ZnAu2(SO4)4 in Fddd / ML-HSE06 / electronic permittivity: 3.05
BaFeGaO4 in Imma / ML-HSE06 / electronic permittivity: 3.87
ZnInAlTeSe3 in P2_1 / ML-HSE06 / electronic permittivity: 6.40
Sr2CaHf3WN8 in C2/c / ML-r²SCAN / electronic permittivity: 7.22
Sr3YP3 in R3c / ML-r²SCAN / electronic permittivity: 8.4
Ca3SnS4 in Cmm2 / ML-r2SCAN and r2SCAN+rVV10 / electronic permittivity: 7.74
AcHgSnS4 in Ama2 / ML-PBEsol+U / electronic permittivity: 6.54
Al2BiP in I-42d / ML-r2SCAN and r2SCAN+rVV10 / electronic permittivity: 10.5